Crystal  Space group  System  Theory  Remark  Result
Zn3Al2Si3O12  #230  Al-site vacancy (V_Al), under the most favorable growth conditions for the defect  ML-r2SCAN with HSE06 band edges  further charges may be stable  E_form (E_F at midgap) 4.02 eV
Rb2Pt3Se4  #69  -  ML-r2SCAN+rVV10  -  shear modulus of elasticity 11.0 GPa
junction between PbHf0.75Sn0.25O3 and LaSc0.5Lu0.5O3, pseudomorphic on KTa0.25Sb0.75O3(001)  -  -  an ML model of a dielectric-dependent hybrid with spin–orbit coupling  this method failed a lab check  valence-band edge of PbHf0.75Sn0.25O3 above that of LaSc0.5Lu0.5O3 0.22 eV
In2SnBi3  #119  -  ML-r2SCAN+rVV10  -  shear modulus of elasticity 11.3 GPa